{"compound": "Ba2CaIn2As4", "space_group": "C2/m", "method": "ML-r2SCAN+rVV10", "electron effective mass for density of states calculations [m0]": 0.45}
{"compound": "orthorhombic As3Fr2", "space_group": "Fmmm", "method": "ML-r2SCAN+rVV10", "electron effective mass for density of states calculations [m0]": 0.95}
{"compound": "trigonal CaCl6CsLa", "space_group": "P-31c", "method": "ML-r2SCAN+rVV10", "electron effective mass for density of states calculations [m0]": 41}
{"compound": "monoclinic C8H18N2NiO2", "space_group": "Pc", "method": "ML-r2SCAN+rVV10", "electron effective mass for density of states calculations [m0]": 11.4}
{"compound": "Tl2SbF8", "space_group": "C2/m", "method": "ML-DFT (r2SCAN)", "electron effective mass for density of states calculations [m0]": 3.5}
{"compound": "rhombohedral AgAs2Rb5", "space_group": "R-3m", "method": "ML-r2SCAN+rVV10", "electron effective mass for density of states calculations [m0]": 0.219}
{"compound": "orthorhombic O4ScTl2", "space_group": "Pca21", "method": "ML-DFT (r2SCAN)", "electron effective mass for density of states calculations [m0]": 1.12}
{"compound": "orthorhombic GaO7SmSr2Zn2", "space_group": "Ima2", "method": "ML-DFT (r2SCAN)", "electron effective mass for density of states calculations [m0]": 0.40}
{"compound": "triclinic C17H12B2O", "space_group": "P-1", "method": "ML-r2SCAN+rVV10", "electron effective mass for density of states calculations [m0]": 5.7}
{"compound": "rhombohedral CsLiP2S8Ta", "space_group": "R-3c", "method": "ML-r2SCAN+rVV10", "electron effective mass for density of states calculations [m0]": 5.3}
{"compound": "monoclinic Hg3O4Sb", "space_group": "P21/c", "method": "ML-DFT (r2SCAN)", "electron effective mass for density of states calculations [m0]": 0.65}
{"compound": "tetragonal Al5Ga3Sb8", "space_group": "P-4", "method": "ML-r2SCAN+rVV10", "electron effective mass for density of states calculations [m0]": 0.51}